Estimated by a model fitted to DFT

compound & symmetry & system & functional & remark & result \\
\hline
GaN & - & (Mg_{Ga} + Y_{Ga}) complex & ML-predicted hybrid DFT (HSE06) & shallow levels aren't counted & E_c − ε(0/-) 2.99 eV \\
polar orthorhombic HfO₂ & Pca2₁, no. 29 & (Lu_{Hf} + Cuᵢ) complex & ML-hybrid DFT (HSE06) & shallow levels aren't counted & E_c − ε(0/2-) 1.03 eV \\
rutile GeO₂ & P4₂/mnm, no. 136 & (N_{O} + Sc_{Ge}) complex & ML-hybrid DFT (HSE06) & shallow levels aren't counted & E_c − ε(-/2-) 0.8 eV \\
rutile SnO₂ & - & (In_{Sn} + Zr_{Sn}) complex & ML-estimated hybrid DFT (HSE06) & shallow levels aren't counted & E_c − ε(0/-) 2.07 eV \\
low quartz (SiO₂) & - & (As_{O} + Cᵢ) complex & estimated hybrid DFT (HSE06) & shallow levels aren't counted & E_c − ε(3+/2+) 7.7 eV \\
AlN & - & (As_{N} + P_{Al}) complex & surrogate hybrid DFT (HSE06) & shallow levels aren't counted & E_c − ε(2+/0) 1.87 eV \\
4H-SiC & P6₃mc, no. 186 & (Te_{Si} + Hᵢ) complex & estimated hybrid DFT (HSE06) & shallow levels aren't counted & E_c − ε(3+/+) 2.54 eV \\
2H-MoS₂ & P6₃/mmc, no. 194 & (C_{S} + Cu_{Mo}) complex & ML-hybrid DFT (HSE06) & shallow levels aren't counted & E_c − ε(2-/3-) 0.01 eV \\
α-Al₂O₃ & R3̄c, no. 167 & (Ga_{Al} + N_{O}) complex & ML-predicted hybrid DFT (HSE06) & shallow levels aren't counted & E_c − ε(+/0) 6.77 eV \\
monoclinic ZrO2 & P21/c & Si on O's site next to W on Zr's site & ML-estimated hybrid DFT (HSE06) & shallow levels aren't counted & E_c − ε(2-/3-) 0.13 eV \\
α-BeO & - & (Cuᵢ + Cuᵢ) complex & ML-hybrid DFT (HSE06) & shallow levels aren't counted & E_c − ε(0/-) 1.31 eV \\
hexagonal La₂O₃ & - & (Ca_{La} + Y_{La}) complex & surrogate hybrid DFT (HSE06) & shallow levels aren't counted & E_c − ε(0/-) 4.59 eV \\